Predictions of a model fitted to DFT for real and hypothetical materials (not first-principles results)

Crystal; Symmetry; System; Functional; Surface energy [J/m²]
BaCaAsH; P6_3mc; (20-21) surface; ML-r2SCAN; 0.62
SrNi(SeO4)2; R-3; (12-32) surface; ML-r2SCAN+rVV10; 0.66